compound  space group  method  interband ε$_2$ at 3 eV
Mg6Zn5Mn  Cmmm  ML-DFT (r2SCAN)  8.3